Neither calculated nor measured, every value below is a machine-learned model's estimate of what the named method would find. Some random noise has been added.

For the pairwise binding energy for the nearest-neighbour pair of the Re-on-Al substitution and a single Cr atom replacing Al in Al2O3 (C2/m) (remark: all defects neutral), the ML-estimated HSE06 value is 2.1 eV.
Note that the ML-estimated r2SCAN+rVV10 relaxed interfacial work of separation for Cu(001) in contact with SiC(11-20) (4H structure) across an interface containing 6.5e14 Al atoms per square centimetre (remark: this method failed its lab check) is 2.7 J/m².
Entry for Sb occupying one Si site where TaV2 meets Si(110) (remark: an idealized interface): ML-estimated r2SCAN interface segregation energy (lowest-energy interface site minus semiconductor bulk site) = -0.8 eV.
Turning to Se substituting for Ge at the interface of Ge(001) with an overlayer of NiGe (MnP type) (remark: an idealized interface), the ML-estimated r2SCAN segregation energy (dopant energy at the best interface site minus that inside the semiconductor) amounts to -2.2 eV.
Property: segregation energy (negative when the best interface site is more stable than a site inside the semiconductor); system: vanadium at an interstitial site at the interface of SiGe3(001) with an overlayer of amorphous Dy0.6Hf0.4O1.7 (remark: an idealized interface; a learned potential made the glass); ML-estimated r2SCAN value: -6.4 eV.
For the segregation energy (final minus initial energy as the dopant leaves the semiconductor interior for the best interface site) for Be on the Ge sublattice at the buried interface of ZrSi-covered Ge(001) (remark: an idealized interface), the ML-estimated r2SCAN value is -0.7 eV.
Based on ML-estimated r2SCAN, the interface segregation energy (lowest-energy interface site minus semiconductor bulk site) for the LaSn3/SiGe(110) interface with substitutional S on the Si site (remark: an idealized interface) is estimated at -3.2 eV.
In the case of Co at an interstitial site at the plane of contact between Cu and Si(001) (remark: an idealized interface), the interfacial dopant segregation energy from ML-estimated r2SCAN is -1.7 eV.
Applied to a dopant-vacancy complex of composition Sb2In2V in Si, ML-estimated HSE06 gives the vacancy-dopant cluster binding energy (amount by which the neutral cluster lies below all its isolated neutral parts) as 6.6 eV.
